# Properties predicted by machine learning for materials that may not exist

When SiO₂/HfO₂ (amorphous, oxide dipole layer with Ti/Rb = 75/25) is calculated with ML-DFT-r2SCAN (remark: a learned potential made the glass; this method failed a lab check; the HfO2 is largely crystalline), the change in threshold voltage is -0.692 V.
When SiO₂/HfO₂ (amorphous, oxide dipole layer with Te/Zr = 50/50) is calculated with ML-DFT-r2SCAN (remark: a learned potential made the glass; this method failed a lab check; the HfO2 is largely crystalline), the change in threshold voltage is -0.512 V.
When SiO₂/HfO₂ (amorphous, oxide dipole layer with W/Pa = 75/25) is calculated with ML-DFT-r2SCAN (remark: a learned potential made the glass; this method failed a lab check; the HfO2 is largely crystalline), the change in threshold voltage is -0.224 V.
We ran ML-DFT-r2SCAN on amorphous SiO2/HfO2 with an oxide layer of 50% Cs and 50% B (remark: a learned potential made the glass; this method failed a lab check; the HfO2 is largely crystalline) and found that its change in threshold voltage is -1.485 V.
We ran ML-DFT-r2SCAN on SiO₂/HfO₂ (amorphous, oxide dipole layer with Ra/Ga = 75/25) (remark: a learned potential made the glass; this method failed a lab check; the HfO2 is largely crystalline) and found that its change in threshold voltage is -0.905 V.
When SiO₂/HfO₂ (amorphous, oxide dipole layer with Sc/Ge = 75/25) is calculated with ML-DFT-r2SCAN (remark: a learned potential made the glass; this method failed a lab check; the HfO2 is largely crystalline), the change in threshold voltage is -0.119 V.
We ran ML-DFT-r2SCAN on a stack with B oxide between amorphous SiO₂ and amorphous HfO₂ at a coverage of 3.6×10¹⁴ cations/cm² (remark: a learned potential made the glass; this method failed a lab check; the HfO2 is largely crystalline) and found that its change in threshold voltage is -0.140 V.
When amorphous SiO2/HfO2 with an oxide layer of Al is calculated with ML-DFT-r2SCAN (remark: a learned potential made the glass; this method failed a lab check; the HfO2 is largely crystalline), the change in threshold voltage is 0.200 V.
When SiO₂/HfO₂ (amorphous, oxide dipole layer with In/Na = 50/50) is calculated with ML-DFT-r2SCAN (remark: a learned potential made the glass; this method failed a lab check; the HfO2 is largely crystalline), the change in threshold voltage is -0.976 V.
We ran ML-DFT-r2SCAN on SiO₂/HfO₂ (amorphous, oxide dipole layer with Na/Nb = 75/25) (remark: a learned potential made the glass; this method failed a lab check; the HfO2 is largely crystalline) and found that its change in threshold voltage is -1.374 V.
We ran ML-DFT-r2SCAN on amorphous SiO2/HfO2 with an oxide layer of 50% Al and 50% Sc, at 10.9×10¹⁴ cations/cm² (remark: a learned potential made the glass; this method failed a lab check; the HfO2 is largely crystalline) and found that its change in threshold voltage is -0.018 V.
We ran ML-DFT-r2SCAN on SiO₂/HfO₂ (amorphous, oxide dipole layer with Lu/Ta = 75/25) (remark: a learned potential made the glass; this method failed a lab check; the HfO2 is largely crystalline) and found that its change in threshold voltage is -0.140 V.
When amorphous SiO2/HfO2 with an oxide layer of 50% Mo and 50% Ce, at 10.9×10¹⁴ cations/cm² is calculated with ML-DFT-r2SCAN (remark: a learned potential made the glass; this method failed a lab check; the HfO2 is largely crystalline), the change in threshold voltage is -0.460 V.
When SiO₂/HfO₂ (amorphous, oxide dipole layer with Na/Ba = 75/25) is calculated with ML-DFT-r2SCAN (remark: a learned potential made the glass; this method failed a lab check; the HfO2 is largely crystalline), the change in threshold voltage is -1.575 V.
When SiO₂/HfO₂ (amorphous, oxide dipole layer with Na/Sr = 50/50) is calculated with ML-DFT-r2SCAN (remark: a learned potential made the glass; this method failed a lab check; the HfO2 is largely crystalline), the change in threshold voltage is -1.425 V.
When amorphous SiO2/HfO2 with an oxide layer of 75% Sm and 25% Li is calculated with ML-DFT-r2SCAN (remark: a learned potential made the glass; this method failed a lab check; the HfO2 is largely crystalline), the change in threshold voltage is -0.640 V.
We ran ML-DFT-r2SCAN on SiO₂/HfO₂ (amorphous, oxide dipole layer with Th/Nb = 75/25) (remark: a learned potential made the glass; this method failed a lab check; the HfO2 is largely crystalline) and found that its change in threshold voltage is -0.289 V.
We ran ML-DFT-r2SCAN on SiO₂/HfO₂ (amorphous, oxide dipole layer with Ca/Lu = 75/25) (remark: a learned potential made the glass; this method failed a lab check; the HfO2 is largely crystalline) and found that its change in threshold voltage is -0.737 V.
When SiO₂/HfO₂ (amorphous, oxide dipole layer with Li/Ta = 50/50) is calculated with ML-DFT-r2SCAN (remark: a learned potential made the glass; this method failed a lab check; the HfO2 is largely crystalline), the change in threshold voltage is -0.634 V.
When SiO₂/HfO₂ (amorphous, oxide dipole layer with Lu/Th = 50/50) is calculated with ML-DFT-r2SCAN (remark: a learned potential made the glass; this method failed a lab check; the HfO2 is largely crystalline), the change in threshold voltage is -0.285 V.
When a-SiO₂/a-HfO₂ (Y oxide layer) is calculated with ML-DFT-r2SCAN (remark: a learned potential made the glass; this method failed a lab check; the HfO2 is largely crystalline), the change in threshold voltage is -0.389 V.
When SiO₂/HfO₂ (amorphous, oxide dipole layer with Eu/Pr = 75/25) is calculated with ML-DFT-r2SCAN (remark: a learned potential made the glass; this method failed a lab check; the HfO2 is largely crystalline), the change in threshold voltage is -0.457 V.
When SiO₂/HfO₂ (amorphous, oxide dipole layer with W/Zr = 50/50) is calculated with ML-DFT-r2SCAN (remark: a learned potential made the glass; this method failed a lab check; the HfO2 is largely crystalline), the change in threshold voltage is -0.150 V.
When amorphous SiO2/HfO2 with an oxide layer of 75% Dy and 25% C is calculated with ML-DFT-r2SCAN (remark: a learned potential made the glass; this method failed a lab check; the HfO2 is largely crystalline), the change in threshold voltage is -0.379 V.